Machine-learning estimates, not calculations

ML-estimated HSE06 hybrid DFT run on Ge-I, F–Co defect pair (F_Ge–Co_Ge) finished: binding energy of the complex (Co_Ge^{0} + F_Ge^{+} ⇌ (Co_Ge-F_Ge)^{+}, positive if bound) = 1.23 eV
ML-predicted HSE06 hybrid DFT run on baddeleyite (ZrO2), F–P defect pair (F_i–P_Zr) finished: binding energy of the complex (P_Zr^{+} + F_i^{0} ⇌ (P_Zr-F_i)^{+}, positive if bound) = 0.6 eV
surrogate HSE06 hybrid DFT run on beta-Si3N4, Sn–Ga defect pair (Sn_Si–Ga_Si) (remark: shallow levels aren't counted) finished: (3−/−) defect level above the top of the valence band = 4.68 eV
estimated HSE06 hybrid DFT run on diamond cubic Si (space group Fd-3m), vanadium in an interstitial position complexed with interstitial Si finished: binding energy of the complex (Si_i^{0} + vanadium_i^{+} ⇌ (Si_i-vanadium_i)^{+}, positive if bound) = 2.25 eV